Properties predicted by machine learning for real and hypothetical materials

an ML model of the study of a defect (r²SCAN+rVV10, against HSE06's band edges) run on MgHgSeS (space group No. 160), point defect Pr_Mg (remark: further charges may be stable) finished: E_form (mid-gap Fermi level, growth conditions favoring the defect) = 0.94 eV
ML-r2SCAN run on CuMgGaSe3 (space group Cc) finished: estimated electronic band gap = 0.84 eV